crystal; symmetry; functional; formation energy per atom [eV per atom]
PdZn4Mg6Y16; I4/mcm; ML-r2SCAN; -0.20
NaTl2I3; R-3; ML-r2SCAN+rVV10; -0.95
Al7Fe2GeRu7O33; Cmcm; ML-r2SCAN+U+rVV10; -1.99
NbAsS5; C2; ML-r2SCAN+rVV10; -0.53
Al12Nb8Ti11Ta; P4/mmm; ML-r2SCAN; -0.33
Ti3Ba2O8; C2/c; ML-r2SCAN+U; -3.35
ZnK2Rb2P2; P4/m; ML-r2SCAN+rVV10; -0.45
Pt8Sc; C2/m; ML-r2SCAN; -0.49
SrZn3Ni4S8O32; C2; ML-r2SCAN+U; -1.67
Pb2SrTeSe2; P-3m1; ML-r2SCAN+rVV10; -1.15
TaIrZrC4; P2/m; ML-r2SCAN; -0.33
SnPd3As; Pmc21; ML-r2SCAN; -0.42
Ta4Ni2H4Pd17Au; R-3m; ML-r2SCAN; -0.29
InUSe2; C2/m; ML-r2SCAN+rVV10; -1.13
C9H13BO3; P21; ML-r2SCAN+rVV10; -0.38
Hg4Ca13Sr13; P-1; ML-r2SCAN; -0.12
CuCa3Ge; P21/m; ML-r2SCAN; -0.36
Rh4In4Cu6YLaO24; P23; ML-r2SCAN; -1.45
SiB3PS5; P1; ML-r2SCAN+rVV10; -0.48
La2NiGeN; P4/mmm; ML-r2SCAN+rVV10; -0.97
SrCaFe2Ni2P4; P42mc; ML-r2SCAN; -0.82
RbGdCdTe3; Cmcm; ML-r2SCAN+rVV10; -1.27
P8O16PaSb7F48; Immm; ML-optB86b-vdW; -2.49
Mo2WMgSe6; Imm2; ML-HSE06+D3; -0.75